Within ML-DD-RSH-CAM, a Fe substitutional on Al in aluminum tantalum oxide (AlTaO4) [C2/m] (remark: further charges may be stable) is found to have a transition level above valence band (+1/0) of 1.7 eV. intermetallic Sc2Pd5Zn4 [Fmmm] was studied in ML-r2SCAN meta-GGA, where its formation energy equals -0.6 eV per atom.